Learned estimates of DFT results for possibly hypothetical materials (not first-principles results).

ML-DFT (r2SCAN) predicts that Y4TeSe2S (space group P2/m, monoclinic) has a maximum ρλ over the transport axes of 54 ×10⁻¹⁶ Ω m².

ML-DFT (r2SCAN) gives V3Cr3Si2 (space group Pmm2, orthorhombic) an imaginary dielectric function ε2 (interband only) at 1 eV of 48.4.

ML-DFT (r2SCAN) gives SrZnCl4 (space group I41/a, tetragonal) a r2SCAN gap without SOC of 5.30 eV.

ML-hybrid DFT (HSE06) gives Na2SrPuS4 (space group P2/m, monoclinic) an estimated direct gap Eg^dir of 1.80 eV.

ML-DFT (r2SCAN) predicts that ZrBa3 (space group I4/mmm, tetragonal) has an imaginary dielectric function ε2 (interband only) at 1 eV of 29.7.

ML-DFT (r2SCAN) predicts that Ti3IrIn3Ge2 (space group P-62m, hexagonal) has a reflectance at a wavelength of 650 nm of 51.4 %.

ML-DFT (r2SCAN) gives La3Zn3In8 (space group C2/m, monoclinic) an imaginary dielectric function ε2 (interband only) at 1.25 eV of 40.6.

ML-DFT (r2SCAN) gives Li4GdBi3O8 (space group P1) a specific heat at constant volume at 298 K of 0.351 J/(g K).